Estimated by a model fitted to DFT

When Fm-3m HoS(100) on P63/mcm Hf5Ge3(10-10) is calculated with ML-estimated r2SCAN+rVV10, the work per unit area to separate the interface into two free surfaces is 2.21 J/m².
When an I4/mmm La2BiO2(103)/R-3m RbTbS2(10-14) junction is calculated with ML-estimated r2SCAN+rVV10 (remark: this method failed a lab check: work of separation), the work per unit area to separate the interface into two free surfaces is 1.1 J/m².
When Pm-3m LaZn(100) on P31c Si3N4(10-10) is calculated with ML-estimated r2SCAN+rVV10 (remark: this method failed a lab check: work of separation), the work per unit area to separate the interface into two free surfaces is 2.93 J/m².
We ran ML-estimated r2SCAN+rVV10 on an Imma zinc orthostannate (101) [spinel (111)]/P42/nmc zirconia(101) junction and found that its work per unit area to separate the interface into two free surfaces is 1.01 J/m².
When I41md NbP(101) on Cmc21 BaMgF4(010) is calculated with ML-estimated r2SCAN+rVV10 (remark: this method failed a lab check: work of separation), the work per unit area to separate the interface into two free surfaces is 0.55 J/m².
When a P63/mmc ruthenium(10-10)/P4/mbm Ta3B2(111) junction is calculated with ML-estimated r2SCAN+rVV10, the work per unit area to separate the interface into two free surfaces is 6.27 J/m².
When Fm-3m HfC(100) on Fm-3m Na2O(110) is calculated with ML-estimated r2SCAN+rVV10 (remark: this method failed a lab check: work of separation), the work per unit area to separate the interface into two free surfaces is 1.17 J/m².
When a Pn-3m SiC2N4(100)/I4/mmm OsAl2(001) junction is calculated with ML-estimated r2SCAN+rVV10, the work per unit area to separate the interface into two free surfaces is 1.25 J/m².